Predictions of a model fitted to DFT (not calculations)

## BaPd2In (space group No. 166)
ML-r2SCAN results
formation energy: -0.66 eV per atom

## Hf4Mg6Al2Ga3Ru5 (space group I-42m)
ML-r2SCAN results
formation energy: -0.42 eV per atom

## two-layer CaZrCl6
ML-r2SCAN+rVV10 results
remark: this method failed a lab check
work of separation: 0.191 J/m²

## Nd2SrTiO6 (space group No. 14)
ML-r2SCAN results
bulk modulus: 140 GPa